ML estimates for materials that may not exist.

a-Al2Si2O7/1L-MoS2 insulator-semiconductor interface; ML-r2SCAN with hybrid band edges (remark: a learned potential made the glass; this method failed a lab check); electron barrier 2.61 eV
Pbcn Mo2C(101) on I-42d CdSiAs2(110); ML-r2SCAN+rVV10 (remark: this method failed a lab check); work of separation 2.69 J/m²
AgCo5S8 [No. 216]; ML-r2SCAN (remark: without LO-TO splitting); highest zone-center phonon 411 cm-1
PdBi2–Si(110) interface; ML-r2SCAN; interface energy 0.53 J/m²